Machine-learning estimates, not calculations

When Fm-3m LaSe(100) on P63/mmc SrIn2P2(10-10) is calculated with surrogate r2SCAN+rVV10 (remark: this method failed a lab check: work of separation), the W_sep is 0.64 J/m².
When P-3m1 Mg3Sb2(10-11) on I4122 CdAs2(100) is calculated with surrogate r2SCAN+rVV10, the W_sep is 0.91 J/m².
We ran surrogate r2SCAN+rVV10 on Pb(001) on NaF(110) (rock salt structure) (remark: this method failed a lab check: a work of adhesion's change between two substrates) and found that its W_sep is 0.31 J/m².
When AlB2(0001) [P6/mmm]/CoCr2O4(111) [Fd-3m] is calculated with surrogate r2SCAN+rVV10 (remark: this method failed a lab check: work of separation), the W_sep is 2.37 J/m².
When Pt3Si(110) [C2/m]/Pt(111) [Fm-3m] is calculated with surrogate r2SCAN+rVV10, the W_sep is 3.83 J/m².
When P4/mmm FePt(101) on R-3m Sr2NI(0001) is calculated with surrogate r2SCAN+rVV10 (remark: this method failed a lab check: work of separation), the W_sep is 0.32 J/m².
We ran surrogate r2SCAN+rVV10 on Pt2Ge3(100) [Pnma]/LaBi(100) [Fm-3m] and found that its W_sep is 1.6 J/m².
When VN(100) [Fm-3m]/Bi2Ru2O7(100) [Fd-3m] is calculated with surrogate r2SCAN+rVV10, the W_sep is 1.44 J/m².
When Y2C3(110) [I-43d]/RbBr(100) [Fm-3m] is calculated with surrogate r2SCAN+rVV10 (remark: this method failed a lab check: work of separation), the W_sep is 0.57 J/m².
When NbGa3(001) [I4/mmm]/MgO2H2(0001) [P-3m1] is calculated with surrogate r2SCAN+rVV10 (remark: this method failed a lab check: work of separation), the W_sep is 0.34 J/m².
We ran surrogate r2SCAN+rVV10 on MnPt(110) [P4/mmm]/CuTe(001) [Pmmn] and found that its W_sep is 1.29 J/m².
When Sn(101) [I4_1/amd]/YN(100) [Fm-3m] is calculated with surrogate r2SCAN+rVV10 (remark: this method failed a lab check: work of separation), the W_sep is 1.07 J/m².